ML estimates (not simulated directly).

Sr₃LaGaFeO₉ (Imm2, no. 44)
functional: ML-r²SCAN+U
product of resistivity and electron mean free path along the least favourable axis: 209 ×10⁻¹⁶ Ω m²